# Values estimated by a neural network (not calculations)

ML-r2SCAN meta-GGA predicts that Pb2HfGeO6 [R3m] has a valence-band hole effective mass of 1.00 m_e.
ML-r²SCAN+U gives orthorhombic NbCrO5 [Pbcm, orthorhombic] a valence-band hole effective mass of 5.4 m_e.
ML-r2SCAN meta-GGA predicts that orthorhombic MgSrBaSO6 [Immm, orthorhombic] has a valence-band hole effective mass of 1.95 m_e.
ML-r2SCAN meta-GGA predicts that tetragonal Mo2LaTlO8 [I-4, tetragonal] has a valence-band hole effective mass of 2.01 m_e.
ML-r²SCAN+rVV10 gives triclinic ScCe2Tl3Se6 [P-1, triclinic] a valence-band hole effective mass of 29.7 m_e.
ML-r²SCAN+U gives monoclinic V6O5F19 [Cm, monoclinic] a valence-band hole effective mass of 20.3 m_e.
ML-r²SCAN+rVV10 gives monoclinic ordered In1.5Ga0.5SiSe [C2/c, monoclinic] a valence-band hole effective mass of 0.48 m_e.
ML-r²SCAN+U gives monoclinic Cr3Sr4O9 [C2, monoclinic] a valence-band hole effective mass of 15.7 m_e.
ML-r2SCAN meta-GGA gives triclinic Mg2Se3O8 [P-1, triclinic] a valence-band hole effective mass of 5.7 m_e.
ML-r2SCAN meta-GGA gives monoclinic RbFrGeO3 [P21/c, monoclinic] a valence-band hole effective mass of 11.0 m_e.
ML-r2SCAN meta-GGA predicts that trigonal Cr2TiTa4Ba4K2O20 [P-3m1, trigonal] has a valence-band hole effective mass of 5.7 m_e.
ML-r2SCAN meta-GGA gives orthorhombic SnCaS2 [Pmn21, orthorhombic] a valence-band hole effective mass of 0.213 m_e.